Approximate values from a learned model for possibly hypothetical materials (not simulated directly):

| Formula | Symmetry | System | Theory | Remark | Result |
|---|---|---|---|---|---|
| Cs2SeTe3Tl2 | C2/c | selenium vacancy diffusion, ion charge: -2, path: the easiest | ML-r2SCAN+rVV10 on a learned potential's paths | - | activation energy for migration 0.9 eV |
| single-layer gallium(II) sulfide contacted by aluminum(110) | - | - | ML-r2SCAN+rVV10 with HSE06 band edges | this method failed a lab check | n-type SBH 0.5 eV |